Machine-learning estimates, not calculations

compound; case; functional; remark; (2+/3+) level relative to the valence band maximum [eV]
beta-SiC; complex formed by Cr at an interstitial site and N on the C site; estimated hybrid DFT (HSE06); shallow levels aren't counted; 0.33